Estimated by a model fitted to DFT

{"formula": "MnO2 (101)/OsSb2 (010)", "xc": "ML-predicted r2SCAN+rVV10", "work of separation [J/m²]": 1.3}
{"formula": "ZrMo2O8 (20-1)/Mg2Ge (111)", "xc": "ML-predicted r2SCAN+rVV10", "work of separation [J/m²]": 1.1}
{"formula": "F-43m ZnS(110) on R-3m KLaO2(10-14)", "xc": "ML-predicted r2SCAN+rVV10", "work of separation [J/m²]": 0.6}
{"formula": "NbAs (101)/Sr2NI (0001)", "xc": "ML-predicted r2SCAN+rVV10", "remark": "this method failed a lab check: work of separation", "work of separation [J/m²]": 0.4}
{"formula": "TiSb2 (110)/Pd2Ge (10-10)", "xc": "ML-predicted r2SCAN+rVV10", "work of separation [J/m²]": 2.4}
{"formula": "TiSi2 (001) (Cmcm)/Ba2NF (0001)", "xc": "ML-predicted r2SCAN+rVV10", "remark": "this method failed a lab check: work of separation", "work of separation [J/m²]": 1.1}
{"formula": "ThSe (100)/LaPb3 (110)", "xc": "ML-predicted r2SCAN+rVV10", "work of separation [J/m²]": 1}
{"formula": "Zn (10-10)/TmIn3 (100)", "xc": "ML-predicted r2SCAN+rVV10", "work of separation [J/m²]": 1.6}
{"formula": "Ag (111)/InF3 (10-14)", "xc": "ML-predicted r2SCAN+rVV10", "remark": "this method failed a lab check: work of separation", "work of separation [J/m²]": 0.8}
{"formula": "La(001) on Ta-ended TaB2(0001) (aluminium diboride structure)", "xc": "ML-predicted r2SCAN+rVV10", "remark": "this method has passed no lab check, and failed one on pairs that react", "work of separation [J/m²]": 2.9}
{"formula": "δ-NbN (100)/PbS (100)", "xc": "ML-predicted r2SCAN+rVV10", "remark": "this method failed a lab check: work of separation", "work of separation [J/m²]": 1.2}
{"formula": "MnPd (110)/BaZrO3 (110)", "xc": "ML-predicted r2SCAN+rVV10", "remark": "this method failed a lab check: work of separation", "work of separation [J/m²]": 1.3}
{"formula": "NbGa3 (112)/Nb3Pt (100)", "xc": "ML-predicted r2SCAN+rVV10", "work of separation [J/m²]": 4.3}
{"formula": "Fm-3m TiN(100) on I4/m Ba2CaWO6(001)", "xc": "ML-predicted r2SCAN+rVV10", "remark": "this method failed a lab check: work of separation", "work of separation [J/m²]": 2.2}
{"formula": "MoP (10-11)/Ta3B2 (110)", "xc": "ML-predicted r2SCAN+rVV10", "work of separation [J/m²]": 5.2}
{"formula": "Pm-3m AuZn(100) on P213 FeSi(100)", "xc": "ML-predicted r2SCAN+rVV10", "remark": "this method failed a lab check: work of separation", "work of separation [J/m²]": 3.4}